According to ML-r2SCAN+rVV10, GaAl2Sb3(112) (#115) has an ionization potential (IP) of 4.97 eV.